Approximate values: calculated results with some random noise added.

The approximate r²SCAN (Ansatz, on a learned potential's structure, mesh ang: 32) data give the E_seg per defect for the Si-doped Ir Σ5(310) GB (interstitial site 1) as -1.41 eV.
As for a (11-22) grain boundary in ruthenium doped interstitially with oxygen at position 3, the E_seg per defect with approximate r²SCAN (Ansatz, on a learned potential's structure, mesh ang: 32) comes out at -0.41 eV.
Modelling a Σ7(123) grain boundary in Cu with C in hole 2 with approximate LDA (VASP, on a learned potential's structure), one finds that the E_seg per defect is about -0.86 eV.
Within approximate r2SCAN, the E_seg per defect for a Σ5(210) grain boundary in Mo with O at interstitial site 1, S at interstitial site 2 and a vacancy at the loose site (2-fold supercell) comes to about -2.04 eV.
The E_seg per defect obtained with approximate r²SCAN (VASP, on a learned potential's structure, coarse mesh) for the B-doped Rh Σ5(310) GB (interstitial site 1) is about -1.0 eV.
With the approximate r2SCAN functional, the E_seg per defect for a Σ5(310) boundary in Cu with O segregated interstitially at positions 1, 2 and 3 works out to about -0.92 eV.
